Values estimated by a neural network for materials that may not exist.

ML-r2SCAN meta-GGA run on Cu(O) alloy at 650 K finished: free energy of grain boundary segregation = -0.83 eV
ML-r2SCAN meta-GGA run on Al(Hg) alloy at 650 K finished: free energy of grain boundary segregation = -0.43 eV